Approximate values from a learned model for materials that may not exist

When cubic ZrIrBa [P213, No. 198] is calculated with ML-r²SCAN, the interband ε2 at 1.25 eV is 14.4.
When orthorhombic Ni3AsSe [Pmc21, No. 26] is calculated with ML-r²SCAN, the interband ε2 at 1.25 eV is 27.5.